non-crystalline SiZrO$_{x}$ (Si:Zr = 68:32) by ML-r2SCAN meta-GGA (remark: a learned potential made the glass) -> DC dielectric constant 7.1
amorphous Mo84Hf16 oxide by ML-r2SCAN meta-GGA (remark: a learned potential made the glass) -> DC dielectric constant 13
amorphous Si35Zn23In23Ga19 oxide by ML-r2SCAN meta-GGA (remark: a learned potential made the glass) -> DC dielectric constant 10
non-crystalline Se$_{0.93}$Si$_{0.07}$ by ML-r2SCAN meta-GGA (remark: a learned potential made the glass) -> DC dielectric constant 8
non-crystalline bismuth gallium zirconium oxynitride (Bi$_{0.47}$Ga$_{0.29}$Zr$_{0.24}$O$_{1.219}$N$_{0.268}$) by ML-r2SCAN meta-GGA (remark: a learned potential made the glass) -> DC dielectric constant 23
non-crystalline Ti$_{0.55}$Nb$_{0.28}$La$_{0.17}$O$_{x}$ by ML-r2SCAN meta-GGA (remark: a learned potential made the glass) -> DC dielectric constant 28
non-crystalline silicon aluminum oxynitride (Si$_{0.83}$Al$_{0.17}$O$_{0.41}$N$_{1.003}$) by ML-r2SCAN meta-GGA (remark: a learned potential made the glass) -> DC dielectric constant 8
non-crystalline Al$_{0.51}$Ga$_{0.43}$Zn$_{0.06}$O$_{x}$ by ML-r2SCAN meta-GGA (remark: a learned potential made the glass) -> DC dielectric constant 10
non-crystalline SiTeO$_{x}$ (Si:Te = 58:42) by ML-r2SCAN meta-GGA (remark: a learned potential made the glass) -> DC dielectric constant 9
non-crystalline Zn$_{0.65}$W$_{0.21}$Ga$_{0.14}$O$_{x}$ by ML-r2SCAN meta-GGA (remark: a learned potential made the glass) -> DC dielectric constant 13
non-crystalline In$_{0.85}$Nb$_{0.15}$O$_{x}$ by ML-r2SCAN meta-GGA (remark: a learned potential made the glass) -> DC dielectric constant 18
non-crystalline H$_{0.58}$C$_{0.27}$O$_{0.09}$Si$_{0.06}$ (density 1.895 g/cm³) by ML-r2SCAN meta-GGA (remark: a learned potential made the glass) -> DC dielectric constant 4.2